Output of a DFT surrogate for materials that may not exist (not simulated directly):

We ran ML-r2SCAN on Zr<sub>5</sub>Sr<sub>3</sub>Ge (P6<sub>3</sub>/mcm) and found that its plasma frequency is 2.10 eV. When Nb2Mg3Ga (P63/mmc) is calculated with ML-r2SCAN, the plasma frequency is 2.97 eV. We ran ML-r2SCAN on Ti<sub>2</sub>PtGe<sub>2</sub> (C2/m) and found that its plasma frequency is 2.25 eV. When Sc<sub>2</sub>CuSi<sub>3</sub> (P6/mmm) is calculated with ML-r2SCAN, the plasma frequency is 3.48 eV. We ran ML-r2SCAN on Ba6RuIn2N (C2/m) and found that its plasma frequency is 1.89 eV. We ran ML-r2SCAN on Ba<sub>12</sub>In<sub>3</sub>CoAg (C2/m) and found that its plasma frequency is 1.24 eV. When La<sub>4</sub>SiAs<sub>2</sub> (I-42d) is calculated with ML-r2SCAN+rVV10, the plasma frequency is 1.88 eV. When Y<sub>2</sub>MnRu<sub>3</sub> (P6<sub>3</sub>/mmc) is calculated with ML-r2SCAN, the plasma frequency is 3.05 eV. When Mo<sub>2</sub>Rh<sub>6</sub>Pt (C2/m) is calculated with ML-r2SCAN, the plasma frequency is 4.14 eV. We ran ML-r2SCAN+U+rVV10 on Rb<sub>3</sub>AgMn<sub>2</sub>Br<sub>9</sub> (P-3m1) and found that its plasma frequency is 1.44 eV. When Hf<sub>8</sub>Ti<sub>8</sub>Ga<sub>3</sub>Ni<sub>2</sub>Ru<sub>3</sub> (P-42m) is calculated with ML-r2SCAN, the plasma frequency is 2.03 eV. We ran ML-r2SCAN on Rh6Ga5Sn (Cmmm) and found that its plasma frequency is 5.08 eV.